| Crystal | Theory | Remark | Result |
|---|---|---|---|
| tetragonal NbP(001) contact on zinc-blende BeTe(100), fit 2 | ML-r2SCAN+rVV10 with HSE06 band edges | this method failed a lab check | ΦBn 1.68 eV |
| β-Ga2O3/β-Al1.5Ga0.5O3 on β-Al1.5In0.5O3(−201) | an ML model of a dielectric-dependent hybrid+SOC | this method failed a lab check | CBM of β-Al1.5Ga0.5O3 relative to β-Ga2O3 1.21 eV |